Estimates, from a fitted model

# ML-estimated heat of formation [eV/atom]; ML-estimated Debye temperature [kelvin]
C5O6 = -0.70, 220
Rh2C = 0.02, 380
TbSCl = -2.5, 250
Sc3S4 = -2.2, 440
PrAgCs2F6 = -3.1, 210
BrCl5 = -0.14, 140
YIn3Cl12 = -1.7, 160
Zn2Si = -0.06, 410
SrBr2H4O2 = -1.5, 240
Na2H2SO5 = -1.7, 390
monoclinic FeCaAsO5 (#15) = -2.2, 480
Pb2Sc3Li9Br18Cl8 = -1.7, 170
Cd2Fe4MoLi4O13 = -1.9, 460
MgBClF8 = -2.2, 270
YAs2 = -1.0, 310
Pb3Fe5 = 0.17, 220
Ho3Ba6N5Sb2 = -1.2, 210
tetragonal Pb5Nb4 (#87) = 0.01, 190
Fe3N0.1098C0.9882 = 0.05, 450
Ba6Ca7H26 = -0.63, 350
AlSr2BaH9 = -0.53, 360
rhombohedral HgRb4Br6 (#167) = -1.6, 110
Gd4C5 (Pbam) = -0.41, 350
MnP2 = -0.46, 710